Estimated by a model fitted to DFT

formula & functional & remark & work of separation W$_{sep}$ [J/m^2] \\
\hline
discandium carbide (0001) [P$\bar{3}$m1]/magnesium telluride (10$\bar{1}$0) [P6$_3$mc] & ML-predicted r2SCAN+rVV10 & this method failed a lab check: work of separation & 1.31 \\
Ga(010) on Ti-ended TiB2(0001) (aluminium diboride structure) & ML-predicted r2SCAN+rVV10 & this method has passed no lab check, and failed one on pairs that react & 4.01 \\
F-43m InP(110) on I-42d MgGeAs2(001) & ML-predicted r2SCAN+rVV10 & - & 1.3 \\
P6/mmm LaGa2(10-11) on P41212 SiO2(100) & ML-predicted r2SCAN+rVV10 & this method failed a lab check: work of separation & 2.32 \\
P4/mbm Nb3Si2(100) on Pmn21 Cu2HgSiSe4(110) & ML-predicted r2SCAN+rVV10 & this method failed a lab check: work of separation & 2.32 \\
tetrairon nitride (111) [Pm$\bar{3}$m]/yttrium dodecaboride (111) [Fm$\bar{3}$m] & ML-predicted r2SCAN+rVV10 & - & 6.23 \\
Cmcm Pd3Te2(110) on Im-3m Fe(100) & ML-predicted r2SCAN+rVV10 & - & 2.7 \\
tin(110) [I4$_1$/amd]/tantalum carbide (100) [Fm$\bar{3}$m] & ML-predicted r2SCAN+rVV10 & - & 1.13 \\
I41md TaAs(001) on Fm-3m La(110) & ML-predicted r2SCAN+rVV10 & - & 3.43 \\
Cu$_3$Au(111) coating on cobalt monosilicide (001) & ML-predicted r2SCAN+rVV10 & this method has passed no lab check, and failed one on pairs that react & 2.9 \\
Pnma IrGe(011) on Pm-3m SrHg(100) & ML-predicted r2SCAN+rVV10 & - & 2.3 \\
copper dialuminide (110) [I4/mcm]/VIr$_3$(111) [Pm$\bar{3}$m] & ML-predicted r2SCAN+rVV10 & - & 4.66 \\